Predictions of a model fitted to DFT for known or invented materials (not simulated directly):

Calculations on the (100) surface of PtHfO4 (P2/m) with ML-DFT (r2SCAN) yield a specific surface energy of 1.22 J/m². Calculations on Ag2BaGeS4(100) on MgGeO3(11-1) with ML-r2SCAN+rVV10 with HSE06 band edges yield a valence band offset (Ag2BaGeS4 relative to MgGeO3) of 3.03 eV. Calculations on Y4BSe3 (P-3) with ML-DFT (r2SCAN) yield a plasma energy ħω_p of 2.63 eV. With ML-r2SCAN+rVV10 with HSE06 band edges, we obtain for V(110) on Li3PO4(110) (lithiophosphate structure) a Schottky barrier height for electrons of 3.49 eV. Calculations on Sb on S's site in CsCaAsS4 (P21/m) (in the growth that favours it most) with ML-r2SCAN with HSE06 band edges (remark: further charges may be stable) yield a formation energy with the Fermi level at midgap of 2.61 eV. Calculations on Pm-3m Cu3Au(111) on Fd-3m Si(111) with ML-r2SCAN+rVV10 (remark: this method failed a lab check) yield an ideal work of separation of 2.83 J/m². Calculations on Ba8HgNi7F32(101) (P1, No. 1) with ML-r2SCAN+U yield an IP of 6.72 eV. With ML-DFT (r2SCAN), we obtain for LaMg3N2 (Cmmm, No. 65) an estimated electronic band gap of 0.00 eV. With ML-DFT (r2SCAN), we obtain for the (10-11) surface of Y2Nb2Ge2C (P-3m1) an electron work function of 3.23 eV. Calculations on non-crystalline Fe70Co16P14 with ML-DFT (r2SCAN) (remark: a learned potential made the glass) yield a formation energy per atom (E_form) of -0.06 eV atom⁻¹. Calculations on Gd and Y on each other's sites in GdY2N3 (P-3m1) (charge: 0) with ML-DFT (r2SCAN) yield a defect formation energy E_form of a closely spaced antisite pair of 0.06 eV. With ML-r2SCAN+rVV10, we obtain for W3As2Se4 (P-6m2, No. 187) (remark: without LO-TO splitting) a highest-frequency Γ mode without LO–TO splitting of 323 cm-1.